# Predictions of a model fitted to DFT for materials that may not exist (not simulated directly)

ML-PBE0 predicts that C12H22N2O2S2 in P-1 has a static dielectric constant κ of 3.75.

ML-r2SCANh predicts that yttrium gallium garnet (YGG) has a static dielectric constant κ of 12.0.

ML-r²SCAN gives Ra3Be6Si4Sn2O21 in Pmn2_1 a static dielectric constant κ of 10.0.

ML-r²SCAN predicts that Li10Al3InIN7 in C2/m has a static dielectric constant κ of 14.4.

ML-r²SCAN predicts that GeS2 (germanium disulphide) in I4/mcm has a static dielectric constant κ of 6.55.

ML-r2SCANh predicts that BaSr2V2O10 in Fdd2 has a static dielectric constant κ of 9.8.

ML-r²SCAN predicts that Sr6Mg2ZnAs4P2 in Cmc2_1 has a static dielectric constant κ of 15.3.

ML-r2SCAN and r2SCAN+rVV10 gives BaLaAgSe2S in Cmcm a static dielectric constant κ of 14.4.

ML-r²SCAN predicts that Pa3N5 in Cmcm has a static dielectric constant κ of 48.2.

ML-HSE06+D3 gives HfTiSn2S6 in R3 a static dielectric constant κ of 52.9.

ML-r2SCAN and r2SCAN+rVV10 gives CdI2 in I-42d a static dielectric constant κ of 6.7.

ML-r²SCAN gives PuHf3Zr4O16 in I-4m2 a static dielectric constant κ of 48.1.

ML-r2SCANh gives Li2SrSiS4 in Cm a static dielectric constant κ of 9.4.

ML-r²SCAN gives AgBO2 in I-42d a static dielectric constant κ of 11.0.

ML-r²SCAN predicts that Cu3B7O12 in F-43c has a static dielectric constant κ of 11.6.

ML-r2SCAN0 predicts that Ba3SiO5 (tribarium silicate) in I4/mcm has a static dielectric constant κ of 20.1.

ML-r²SCAN predicts that GdAsO4 (gadolinium(III) arsenate) in C2/c has a static dielectric constant κ of 12.5.

ML-r2SCAN and r2SCAN+rVV10 predicts that CsHoS2 in P63/mmc has a static dielectric constant κ of 11.3.

ML-r2SCAN+U and HSE06 predicts that Ba4Ca3Ge2F18 in P2/m has a static dielectric constant κ of 14.2.

ML-r2SCAN, with HSE06's ε∞ gives SrYMg2ZnRuO8 in I-4 a static dielectric constant κ of 23.4.

ML-r2SCAN and r2SCAN+rVV10 predicts that GdCuS2 in P2_1/c has a static dielectric constant κ of 17.6.

ML-r²SCAN predicts that La2Gd4O9 in C2/m has a static dielectric constant κ of 19.0.

ML-r2SCAN and r2SCAN+rVV10 predicts that In2SSe in P-6m2 has a static dielectric constant κ of 9.6.

ML-r²SCAN gives MoN2 (molybdenum dinitride) in Fd-3m a static dielectric constant κ of 26.3.

ML-r²SCAN predicts that Lu4S4Se3 in Amm2 has a static dielectric constant κ of 17.3.

ML-r²SCAN predicts that Na3AuS2 in R-3c has a static dielectric constant κ of 7.2.

ML-r²SCAN predicts that LiRhO2 in R-3m has a static dielectric constant κ of 21.5.

ML-PBE0 predicts that LuGG garnet has a static dielectric constant κ of 13.4.

ML-HSE predicts that Cs5RbPtTe2 in Pm has a static dielectric constant κ of 10.2.

ML-r²SCAN gives K2Ge(NH2)6 in R-3 a static dielectric constant κ of 5.79.

ML-r2SCAN and HSE06 gives PdMoF6 in R-3 a static dielectric constant κ of 5.86.

ML-r²SCAN gives Sc6NiSi2S14 in P3 a static dielectric constant κ of 17.2.